Surrogate-model predictions

[surrogate HSE06] α-quartz GeO2 (space group P3_121, trigonal), F–Ti defect pair (F(O)–Ti(Ge)): binding energy (positive if they attract) (Fermi level at mid-gap) = 0.42 eV
[ML-predicted HSE06] monoclinic HfO2, Fe–H defect pair (Fe(i)–H(i)): binding energy (positive if they attract) (Fermi level at mid-gap) = -0.13 eV
[estimated HSE06] corundum (Al2O3), Te–vacancy defect pair (Te(O)–V(O)): binding energy (positive if they attract) (Te_O(0) + v_O(+1) → Te_O–v_O(+1)) = 1.41 eV
[ML-HSE06] 4H-SiC (space group P6_3mc, hexagonal), O–Cl defect pair (O(Si)–Cl(i)): binding energy (positive if they attract) (between neutral defects) = 3.42 eV